ML estimates for materials that may not exist (not simulated directly):

Compound	Symmetry	Theory	Predicted band gap [eV]
Na2UB2O7	C2/c	ML-r²SCAN	2.46
rhombohedral Ba9P2Ir5O25	R-3, rhombohedral	ML-r²SCAN	0.05
Au4InSiSr2	Imma	ML-r²SCAN	0.00
tetragonal B4AsP3	I-42m, tetragonal	ML-r²SCAN	1.29